Machine-learning estimates, not calculations

GaAs, As-on-Ga antisite next to Cr at an interstitial site / surrogate hybrid DFT (HSE06) / complex binding energy for EF at the CBM (energy released on pairing): 0.91 eV
m-HfO2, substitutional Nb on the Hf site next to substitutional Nb on the Hf site / surrogate hybrid DFT (HSE06) / complex binding energy for (Nb(Hf)–Nb(Hf))• formed from Nb(Hf)× + Nb(Hf)• (energy released on pairing): 0.11 eV
β-SiC, substitutional Cr on the Si site next to H at an interstitial site / ML-hybrid DFT (HSE06) / complex binding energy for EF at midgap (energy released on pairing): 0.84 eV
ordered Hf0.5Zr0.5O2 (#7), substitutional Sr on the Hf site next to substitutional Zn on the Hf site, ordered arrangement of the alloy atoms / surrogate hybrid DFT (HSE06) / complex binding energy for EF at midgap (energy released on pairing): -0.34 eV
rutile SnO2 (P42/mnm), Al on Sn's site next to As on Sn's site / surrogate hybrid DFT (HSE06) / complex binding energy for (Al(Sn)–As(Sn))•• formed from Al(Sn)• + As(Sn)• (energy released on pairing): 0.04 eV
θ-Al2O3, substitutional W on the Al site next to substitutional W on the Al site / ML-hybrid DFT (HSE06) / complex binding energy for (W(Al)–W(Al))• formed from W(Al)× + W(Al)• (energy released on pairing): 0.57 eV
ZnO, substitutional As on the Zn site next to substitutional Ba on the Zn site / surrogate hybrid DFT (HSE06) / complex binding energy for (As(Zn)–Ba(Zn))• formed from As(Zn)• + Ba(Zn)× (energy released on pairing): 0.31 eV
zinc-blende ZnSe (F-43m), B on Zn's site next to interstitial Co / estimated hybrid DFT (HSE06) / complex binding energy for neutral pair from neutral constituents (energy released on pairing): 1.02 eV
AlN, substitutional Mn on the Al site next to substitutional W on the Al site / surrogate hybrid DFT (HSE06) / complex binding energy for neutral pair from neutral constituents (energy released on pairing): 2.45 eV
2H-MoS2 (#194), substitutional P on the S site next to substitutional Zn on the Mo site / surrogate hybrid DFT (HSE06) / complex binding energy for EF at the CBM (energy released on pairing): -0.99 eV
monoclinic ZrO2, substitutional In on the Zr site next to substitutional Mo on the Zr site / ML-hybrid DFT (HSE06) / complex binding energy for (In(Zr)–Mo(Zr))× formed from In(Zr)′ + Mo(Zr)• (energy released on pairing): 0.33 eV
β-Ga2O3, substitutional Ba on the Ga site next to a Ga-site vacancy / ML-estimated hybrid DFT (HSE06) / complex binding energy for (Ba(Ga)–V(Ga))′′′ formed from Ba(Ga)′ + V(Ga)′′ (energy released on pairing): 0.54 eV
c-In2O3, substitutional B on the In site next to substitutional Zr on the In site / estimated hybrid DFT (HSE06) / complex binding energy for (B(In)–Zr(In))• formed from B(In)× + Zr(In)• (energy released on pairing): 0.19 eV
2H-WS2, substitutional Ge on the W site next to F at an interstitial site / surrogate hybrid DFT (HSE06) / complex binding energy for (Ge(W)–F(i))′′′ formed from Ge(W)′′ + F(i)′ (energy released on pairing): -0.86 eV
diamond cubic Si (Fd-3m), Mo on Si's site next to interstitial Li / ML-predicted hybrid DFT (HSE06) / complex binding energy for (Mo(Si)–Li(i))••• formed from Mo(Si)•• + Li(i)• (energy released on pairing): -0.59 eV
h-BN (#194), Cu at an interstitial site next to H at an interstitial site / estimated hybrid DFT (HSE06) / complex binding energy for (Cu(i)–H(i))× formed from Cu(i)• + H(i)′ (energy released on pairing): 2.15 eV
Ge, Zn substitutional next to Na at an interstitial site / surrogate hybrid DFT (HSE06) / complex binding energy for neutral pair from neutral constituents (energy released on pairing): 1.46 eV
quartz-type GeO2, substitutional Cl on the O site next to Mn at an interstitial site / ML-estimated hybrid DFT (HSE06) / complex binding energy for (Cl(O)–Mn(i))••• formed from Cl(O)• + Mn(i)•• (energy released on pairing): -1.49 eV
MgO, Mg-site vacancy next to F at an interstitial site / estimated hybrid DFT (HSE06) / complex binding energy for (V(Mg)–F(i))× formed from V(Mg)× + F(i)× (energy released on pairing): 2.83 eV
hexagonal La2O3 (P-3m1), Mo on La's site next to Si on La's site / ML-estimated hybrid DFT (HSE06) / complex binding energy for (Mo(La)–Si(La))′′′ formed from Mo(La)′′ + Si(La)′ (energy released on pairing): 0.5 eV
GaN, substitutional C on the Ga site next to Cu at an interstitial site / ML-estimated hybrid DFT (HSE06) / complex binding energy for (C(Ga)–Cu(i))× formed from C(Ga)• + Cu(i)′ (energy released on pairing): 2.89 eV
alpha-quartz SiO2 (#154), substitutional Ga on the Si site next to substitutional Nb on the Si site / ML-estimated hybrid DFT (HSE06) / complex binding energy for (Ga(Si)–Nb(Si))′ formed from Ga(Si)′ + Nb(Si)× (energy released on pairing): 0.11 eV
CuAu-type In0.5Ga0.5As, substitutional La on the In site next to Ni at an interstitial site, ordered arrangement of the alloy atoms / ML-hybrid DFT (HSE06) / complex binding energy for (La(In)–Ni(i))•• formed from La(In)× + Ni(i)•• (energy released on pairing): 0.11 eV
zinc-blende ZnS, substitutional Al on the Zn site next to substitutional W on the Zn site / estimated hybrid DFT (HSE06) / complex binding energy for (Al(Zn)–W(Zn))• formed from Al(Zn)• + W(Zn)× (energy released on pairing): 0.14 eV